Q: What does ML-DFT-r2SCAN give for the (001) surface of Na3NbF7 (space group Cm)?
A: The IP is 3.10 eV.

Q: What does ML-r2SCAN+rVV10 give for ScCsTeSe (space group C2/c)?
A: The m$_e$* is 1.07 m0.